Estimates, from a fitted model

Columns: ML-estimated highest phonon frequency [cm-1]; ML-estimated thermal expansion coefficient α [10⁻⁶/K]; ML-estimated melting temperature [K]; ML-estimated volume per atom [Å³]; ML-estimated energy of formation [eV/atom]
Hf0.05Zr0.95SiO4: 1000, 3.5, 2200, 10.9, -3.53
TiSiS4: 590, 13.0, 1200, 21, -1.12
SnCa10Sb3N5: 540, 14.1, 1600, 22, -1.03
HfS0.8O1.2: 610, 6.1, 2400, 14.4, -3.09
LiTiSi2O6 (C2/c): 1100, 7.7, 1700, 10.6, -3.08
GaO0.1Cl0.9Se: 570, 16.6, 810, 26, -1.09
SnHfSe: 200, 11.1, 1800, 21, -0.94
trifluoramine: 1500, 40.3, 77, 15.7, -0.56
Sr2Fe0.47Ni0.425Na0.075Se0.94O6: 820, 12.4, 1500, 12.7, -2.19
CrMnGeP3: 430, 10.4, 1300, 15.9, -0.37
Mg2P0.5As1.5O7: 1100, 7.2, 1400, 11.6, -2.37
Zn2MnO4: 660, 10.7, 1600, 10.5, -1.85
CaSmAsO: 430, 12.6, 2100, 21, -2.53
ZnHCO3: 2600, 16.4, 840, 9.8, -1.43
rubidium calcium trichloride: 260, 29.8, 1000, 30, -2.62
NbTaC: 650, 5.8, 3000, 13.7, -0.65